Estimated by a model fitted to DFT

tetragonal hafnium dihydride (101) on orthorhombic copper diselenide (010) was studied in ML-estimated r2SCAN+rVV10, where its work of separation per unit area equals 2.07 J/m^2.
Within ML-estimated r2SCAN+rVV10, body-centered cubic lithium(110) on monoclinic scandium tantalate (010) (remark: this method failed a lab check: work of separation) is found to have a work of separation per unit area of 1.24 J/m^2.
antifluorite dirhodium phosphide (110) on hexagonal beryllium(10-11) was studied in ML-estimated r2SCAN+rVV10, where its work of separation per unit area equals 3.5 J/m^2.
Within ML-estimated r2SCAN+rVV10, trigonal tantalum hemicarbide (10-10) on H-phase Ti2AlN(10-10) is found to have a work of separation per unit area of 3.39 J/m^2.
Within ML-estimated r2SCAN+rVV10, orthorhombic zirconium monosilicide (111) on face-centered cubic platinum(110) is found to have a work of separation per unit area of 4.52 J/m^2.
Within ML-estimated r2SCAN+rVV10, γ-Ni(100) on orthorhombic SrGd2O4(001) (remark: this method failed a lab check: work of separation) is found to have a work of separation per unit area of 1.47 J/m^2.
Within ML-estimated r2SCAN+rVV10, Fm-3m ZrC(100) on P63/mmc MnSb(10-11) is found to have a work of separation per unit area of 1.86 J/m^2.
Within ML-estimated r2SCAN+rVV10, cubic LuRh2(100) on cubic YPd3(100) is found to have a work of separation per unit area of 3.79 J/m^2.
Within ML-estimated r2SCAN+rVV10, hexagonal Nb2AlC(0001) on cubic iron rhodium (110) is found to have a work of separation per unit area of 4.73 J/m^2.
Within ML-estimated r2SCAN+rVV10, orthorhombic lead(II) oxide (100) on orthorhombic calcium chloride (010) is found to have a work of separation per unit area of 0.21 J/m^2.
Within ML-estimated r2SCAN+rVV10, hexagonal tantalum diboride (0001) on rhombohedral bismuth telluride (0001) (remark: this method failed a lab check: work of separation) is found to have a work of separation per unit area of 2 J/m^2.
cation-ordered rock-salt lithium orthoniobate (110) on tetragonal lanthanum oxyfluoride (001) was studied in ML-estimated r2SCAN+rVV10, where its work of separation per unit area equals 1.17 J/m^2.
Within ML-estimated r2SCAN+rVV10, monoclinic tantalum diantimonide (001) on TiAl3-type NbGa3(101) is found to have a work of separation per unit area of 2.65 J/m^2.
Fm-3m ZrB12(100) on P63/mcm Ti5Si3(10-10) was studied in ML-estimated r2SCAN+rVV10, where its work of separation per unit area equals 4.6 J/m^2.
Within ML-estimated r2SCAN+rVV10, cubic ZrRu(110) on cubic ZrMo2(110) is found to have a work of separation per unit area of 3.99 J/m^2.
Within ML-estimated r2SCAN+rVV10, tetragonal niobium phosphide (101) on cubic lithium selenide (110) (remark: this method failed a lab check: work of separation) is found to have a work of separation per unit area of 1.25 J/m^2.
Within ML-estimated r2SCAN+rVV10, Fm-3m Ac(100) on I-43m Ca4Al6O13(100) (remark: this method failed a lab check: work of separation) is found to have a work of separation per unit area of 1.44 J/m^2.
Fm-3m Ag(100) on Pbcn V2C(110) was studied in ML-estimated r2SCAN+rVV10, where its work of separation per unit area equals 3.01 J/m^2.
Within ML-estimated r2SCAN+rVV10, hexagonal lead iodide (0001) on cubic rubidium hexachloroplumbate (111) is found to have a work of separation per unit area of 0.16 J/m^2.
F-43m InP(100) on F-43m BeTe(110) was studied in ML-estimated r2SCAN+rVV10, where its work of separation per unit area equals 1.01 J/m^2.
tantalum nitride (11-20) [P-6m2] on rhombohedral gallium oxide (0001) was studied in ML-estimated r2SCAN+rVV10 (remark: this method failed a lab check: work of separation), where its work of separation per unit area equals 2.61 J/m^2.
I4/mcm CuAl2(110) on F-43m GaSb(111)A was studied in ML-estimated r2SCAN+rVV10 (remark: this method failed a lab check: work of separation), where its work of separation per unit area equals 1.56 J/m^2.
Within ML-estimated r2SCAN+rVV10, P63/mmc Er(0001) on P-3m1 Pr2O2S(01-11) (remark: this method failed a lab check: work of separation) is found to have a work of separation per unit area of 1.44 J/m^2.
Within ML-estimated r2SCAN+rVV10, tetragonal Pd4Se(100) on tetragonal copper tungsten sulfide (001) (remark: this method failed a lab check: work of separation) is found to have a work of separation per unit area of 1.4 J/m^2.